1. Y10Ga2Ge3 (Pnma), (102) surface: ML-r2SCAN energy of oxygen adsorption with the regularized-restored SCAN (r²SCAN) functional -3.9 eV
2. Ir6Pt2B8I (C2/m), (001) surface: an ML model of the study of adsorption in HSE06+D4 (starting from r²SCAN's structures) nitrogen adsorption energy E_ads at the HSE06-D4 level 0.5 eV
3. orthorhombic YSc₃Fe₈Sb₁₂ (010) (C222₁): ML-r2SCAN energy of hydrogen adsorption with the regularized-restored SCAN (r²SCAN) functional -0.3 eV
4. cubic SnSi₂ (111) (Fm-3m): ML-BEEF-vdW, on RPBE's structures E_ads(H) from BEEF-vdW -0.4 eV
5. orthorhombic NiSb₄Ir (010) (Ibam): ML-RPBE H adsorption energy (RPBE) 0.0 eV
6. TiMo2In2C2 (P63/mmc), (0001) surface: ML-RPBE O adsorption energy (RPBE) 0.4 eV
7. Co2BeZn (P4/mmm), (201) surface: ML-RPBE RPBE adsorption energy of H₂O -0.4 eV
8. Mg4Nb3Mo6Ga2C6 (C2/m), (31-1) surface: an ML model of the study of adsorption in HSE06 (starting from r²SCAN's structures) HSE06-calculated carbon adsorption energy ΔE_C 1.9 eV
9. rhombohedral Ti₁₂Mn₉Fe₂SnN₃ (10-14) (R3m): an ML model of the study of adsorption in HSE06+D4 (starting from r²SCAN's structures) HSE06-D4 adsorption energy of OH -2.3 eV
10. cubic ScTiPdPt (100) (F-43m): an ML model of the study of adsorption in HSE06+D4 (starting from r²SCAN+rVV10's structures) sulfur adsorption energy E_ads at the HSE06-D4 level -3.2 eV
11. hexagonal V₂CrB₆ (11-21) (P6/mmm): ML-RPBE H adsorption energy (RPBE) -0.5 eV
12. trigonal Pt₂AsTe₃ (10-16) (P-3m1): ML-RPBE H adsorption energy (RPBE) 0.1 eV
13. LaIn2Al2 (P4/nmm), (112) surface: an ML model of the study of adsorption in HSE06+D4 (starting from r²SCAN's structures) HSE06-D4 adsorption energy of H₂O -0.8 eV
14. trigonal Y₂HfTi₆N₉ (10-11) (P3): ML-RPBE N adsorption energy (RPBE) -0.1 eV
15. monoclinic Sc₅Zr₄N₁₀ (131) (C2/m): ML-RPBE O adsorption energy (RPBE) 0.0 eV
16. ScTcGe2 (Immm), (100) surface: an ML model of the study of adsorption in HSE06 (starting from r²SCAN's structures) HSE06-calculated hydrogen adsorption energy ΔE_H -0.8 eV
17. orthorhombic Zr₂Rh₅Si₃ (010) (Cmc2₁): an ML model of the study of adsorption in HSE06+D4 (starting from r²SCAN's structures) HSE06-D4 adsorption energy of CO -2.1 eV
18. tetragonal Y₅SbSe₄ (001) (I4/m): ML-RPBE N adsorption energy (RPBE) 0.3 eV
19. chalcopyrite magnesium germanium phosphide (211): ML-RPBE H adsorption energy (RPBE) -0.3 eV
20. zircon-type gadolinium vanadate (100): an ML model of the study of adsorption in HSE06 (starting from r²SCAN's structures) HSE06-calculated hydrogen adsorption energy ΔE_H 0.0 eV
21. Sr2Pd4GeBi3 (P-4m2), (001) surface: ML-RPBE Cl adsorption energy (RPBE) -1.7 eV
22. monoclinic SrIrSn (110) (C2/m): ML-r2SCAN ΔE_CO* (r2SCAN) -2.1 eV
23. cubic Hf₆Ir₁₆Si₇ (100) (Fm-3m): ML-RPBE S adsorption energy (RPBE) -2.5 eV
24. hexagonal PrCd₃O₅ (21-30) (P-6m2): ML-r2SCAN energy of hydrogen adsorption with the regularized-restored SCAN (r²SCAN) functional -1.8 eV